Surrogate-model predictions

ML-predicted r2SCAN+rVV10 predicts that the rock-salt NbN(100)/cubic LuRh$_2$(111) interface has an ideal work of separation of 3.03 J/m^2. ML-predicted r2SCAN+rVV10 predicts that the cubic TiC(100)/Pu2C3-type Y$_2$C$_3$(100) interface has an ideal work of separation of 1.8 J/m^2. ML-predicted r2SCAN+rVV10 gives the body-centered cubic Li(110)/orthorhombic Ca$_3$VN$_3$(010) interface (remark: this method failed a lab check: work of separation) an ideal work of separation of 0.93 J/m^2. ML-predicted r2SCAN+rVV10 predicts that the hexagonal V$_2$AlC(0001)/cubic MgRh$_2$O$_4$(111) interface (remark: this method failed a lab check: work of separation) has an ideal work of separation of 4.05 J/m^2. ML-predicted r2SCAN+rVV10 predicts that the rhombohedral CuInO$_2$(01$\bar{1}$2)/orthorhombic FeP$_2$(101) interface has an ideal work of separation of 1.42 J/m^2. ML-predicted r2SCAN+rVV10 predicts that the orthorhombic Pt$_3$Ge$_2$(100)/trigonal Co$_2$AlSi$_2$(0001) interface has an ideal work of separation of 3.44 J/m^2. ML-predicted r2SCAN+rVV10 predicts that the orthorhombic RuSb$_2$(010)/marcasite-type OsSb$_2$(010) interface has an ideal work of separation of 3.1 J/m^2. ML-predicted r2SCAN+rVV10 gives the cubic TiRu(110)/L12 PaIr$_3$(100) interface an ideal work of separation of 5.3 J/m^2. ML-predicted r2SCAN+rVV10 gives the cubic ThN(111)/rock-salt ThGe(100) interface an ideal work of separation of 2.35 J/m^2. ML-predicted r2SCAN+rVV10 gives the cubic NdSe(100)/α-V$_3$S(110) interface an ideal work of separation of 1.91 J/m^2. ML-predicted r2SCAN+rVV10 gives P-62m Pd2Si(0001) on P63/mmc Cr2AlC(0001) an ideal work of separation of 3.98 J/m^2. ML-predicted r2SCAN+rVV10 gives the cubic LiZn(111)/trigonal ZrS$_2$(0001) interface (remark: this method failed a lab check: work of separation) an ideal work of separation of 1 J/m^2.